Machine-learning estimates, not calculations

ML-hybrid DFT (HSE06) run on diamond cubic Si (Fd-3m), Pd on Si's site next to interstitial Si finished: E_b for Pd_Si (q = 0) + Siᵢ (q = 0) → (Pd_Si–Siᵢ) (q = 0) (> 0 is attractive) = 2.47 eV
ML-hybrid DFT (HSE06) run on α-quartz SiO₂ (P3₂21, no. 154), K-As pair (Kᵢ–As_Si) finished: E_b for neutral pair from neutral constituents (> 0 is attractive) = 4.86 eV
estimated hybrid DFT (HSE06) run on C-type Y₂O₃, N-Sc pair (Nᵢ–Sc_Y) (remark: shallow levels aren't counted) finished: charge-state transition level (2−/3−) referenced to the VBM = 4.39 eV
ML-hybrid DFT (HSE06) run on ZnSe, migration of the P interstitial, net charge 0 finished: migration barrier = 0.81 eV
ML-estimated hybrid DFT (HSE06) run on GaN, S-Nb pair (S_N–Nb_Ga) finished: E_b for Nb_Ga (q = +1) + S_N (q = +1) → (Nb_Ga–S_N) (q = +2) (> 0 is attractive) = -0.42 eV
ML-hybrid DFT (HSE06) run on monoclinic ZrO₂ (P2₁/c, no. 14), Ta-Ag pair (Ta_Zr–Ag_Zr) (remark: shallow levels aren't counted) finished: charge-state transition level (2−/3−) referenced to the VBM = 5.15 eV
estimated DFT (r2SCAN) run on bixbyite In₂O₃, migration of the Co interstitial, singly positive finished: migration barrier = 0.92 eV
ML-predicted hybrid DFT (HSE06) run on HfZrO4 (Pc), Al on Hf's site next to Se on O's site, an ordered alloy finished: E_b for Al_Hf (q = +1) + Se_O (q = +4) → (Al_Hf–Se_O) (q = +5) (> 0 is attractive) = 3.94 eV
ML-hybrid DFT (HSE06) run on monoclinic HfO₂ (P2₁/c, no. 14), Si-Hf pair (Si_Hf–Hf_O) finished: E_b for Hf_O (q = +6) + Si_Hf (q = 0) → (Hf_O–Si_Hf) (q = +6) (> 0 is attractive) = 2.66 eV
surrogate DFT (r2SCAN) run on SiC (P63mc), P migration by the interstitial mechanism, 4H, charge +5 finished: migration barrier = 2.83 eV
ML-estimated hybrid DFT (HSE06) run on tetragonal SnO, Si-Ag pair (Si_O–Ag_Sn) finished: E_b for Ag_Sn (q = -1) + Si_O (q = +4) → (Ag_Sn–Si_O) (q = +3) (> 0 is attractive) = 1.92 eV
estimated hybrid DFT (HSE06) run on β-Ga₂O₃, migration of the Pd interstitial, doubly positive finished: migration barrier = 0.93 eV
ML-predicted hybrid DFT (HSE06) run on ZnO, Li-Sn pair (Liᵢ–Sn_Zn) finished: E_b for Sn_Zn (q = +2) + Liᵢ (q = +1) → (Sn_Zn–Liᵢ) (q = +3) (> 0 is attractive) = -0.95 eV
ML-predicted DFT (r2SCAN) run on diamond-cubic C, Va_C-mediated Te_C diffusion, doubly positive finished: migration barrier = 10.95 eV
estimated hybrid DFT (HSE06) run on hexagonal La₂O₃, N-Nb pair (Nᵢ–Nb_La) finished: E_b for Nb_La (q = +1) + Nᵢ (q = -1) → (Nb_La–Nᵢ) (q = 0) (> 0 is attractive) = 0.99 eV
ML-predicted hybrid DFT (HSE06) run on ordered crystalline InGaZnO₄, migration of the As interstitial, net charge +5 finished: migration barrier = 1.97 eV
ML-hybrid DFT (HSE06) run on garnet Y₃Al₅O₁₂, Va_O-mediated Se_O diffusion, doubly positive finished: migration barrier = 2.18 eV
ML-predicted hybrid DFT (HSE06) run on h-BN, Zr-B pair (Zr_B–B_N) finished: E_b for neutral pair from neutral constituents (> 0 is attractive) = 2.6 eV
ML-predicted hybrid DFT (HSE06) run on ZrSiO₄ (I4₁/amd, no. 141), K-N pair (Kᵢ–N_O) finished: E_b for N_O (q = -1) + Kᵢ (q = -1) → (N_O–Kᵢ) (q = -2) (> 0 is attractive) = 0.02 eV
ML-hybrid DFT (HSE06) run on CaF2 (Fm-3m), Mn on Ca's site next to Re on Ca's site finished: E_b for Mn_Ca (q = 0) + Re_Ca (q = 0) → (Mn_Ca–Re_Ca) (q = 0) (> 0 is attractive) = 1.04 eV
ML-hybrid DFT (HSE06) run on anatase (TiO₂), Ti-Be pair (Ti_O–Be_Ti) finished: E_b for Fermi level in the middle of the gap (> 0 is attractive) = 3.23 eV
ML-estimated hybrid DFT (HSE06) run on θ-Al₂O₃, Va_O-mediated As_O diffusion, singly negative finished: migration barrier = 4.27 eV
surrogate hybrid DFT (HSE06) run on wurtzite AlN (P63mc), Fe on Al's site next to Mg on Al's site finished: E_b for Fe_Al (q = +1) + Mg_Al (q = 0) → (Fe_Al–Mg_Al) (q = +1) (> 0 is attractive) = 0.25 eV
estimated hybrid DFT (HSE06) run on tetragonal SrTiO₃, vacancy-Ta pair (Va_O–Ta_Sr) finished: E_b for Ta_Sr (q = +2) + Va_O (q = +2) → (Ta_Sr–Va_O) (q = +4) (> 0 is attractive) = -0.01 eV